ML-r2SCAN gives the LaRu2B2 (111) surface (Fddd, orthorhombic) a fluorine adsorption energy calculated with the r²SCAN functional of -2.51 eV.

ML-r2SCAN predicts that the Ni10Al6B (10-10) surface (P-31m, trigonal) has a ΔE_ads(CO) at the r²SCAN level of -1.79 eV.

ML-RPBE gives the ZrAuGe (103) surface (Pnma, orthorhombic) an Ead of H using RPBE of -0.24 eV.

ML-RPBE gives the Mg12Au7Al2 (0001) surface (P-3, trigonal) an adsorption energy of CO calculated with the RPBE functional of -0.27 eV.

an ML model of the study of adsorption in HSE06 (starting from r2SCAN's structures) gives the Ti3Hg2Nb2 (0001) surface (R-3m, rhombohedral) a HSE06 adsorption energy of O of 1.61 eV.

ML-RPBE gives the Cu2Be3B (11-20) surface (R-3m, rhombohedral) an Ead of C using RPBE of 2.51 eV.

ML-BEEF-vdW, on RPBE's structures predicts that the MgZn3TeS3 (110) surface (Cmc2_1, orthorhombic) has a BEEF-vdW adsorption energy of OH of 0.92 eV.

ML-RPBE predicts that the CeVS3 (121) surface (Pnma, orthorhombic) has an adsorption energy of OOH calculated with the RPBE functional of 3.05 eV.

ML-RPBE predicts that the Sc3Mn2Si3 (10-10) surface (P-62m, hexagonal) has an Ead of H using RPBE of -0.84 eV.

ML-r2SCAN predicts that the Ti2Nb (0001) surface (P-3m1, trigonal) has a fluorine adsorption energy calculated with the r²SCAN functional of -2.77 eV.

ML-r2SCAN predicts that the CrRu3Al2 (0001) surface (P-3m1, trigonal) has a sulfur adsorption energy calculated with the r²SCAN functional of -2.37 eV.

ML-RPBE gives the Ni4S3Ge (110) surface (Im-3m, cubic) an Ead of C using RPBE of 3.33 eV.

ML-RPBE gives the SrAg2Sb2 (101) surface (I4/mmm, tetragonal) an Ead of S using RPBE of -0.62 eV.

ML-RPBE gives the ZrSn15S32 (0001) surface (R-3m, rhombohedral) an Ead of O using RPBE of 2.02 eV.

ML-RPBE predicts that the Mg2Be4Ge3 (001) surface (P2_1/m, monoclinic) has an adsorption energy of OH calculated with the RPBE functional of -1.18 eV.

ML-RPBE predicts that the Cu8AlAs2 (123) surface (Immm, orthorhombic) has an Ead of C using RPBE of 3.36 eV.